A fitted model's guesses for materials that may not exist (not simulated directly)

We ran ML-DFT-r2SCAN on monoclinic ordered LaGe0.25Si0.75 in Cm and found that its mean sound speed is 3.0 km/s.